{"compound": "Li(100)/NiAs(10-10) interface", "method": "ML-r²SCAN+rVV10", "contact potential difference Φ(Li) − Φ(NiAs) [eV]": -2.0}
{"compound": "LiCa2C3I", "space_group": "P4/mbm", "system": "C vacancy, in the growth that favours it most", "method": "ML-r²SCAN with HSE06 band edges", "remark": "further charges may be stable", "E_form at the VBM (q = +2) [eV]": -0.4}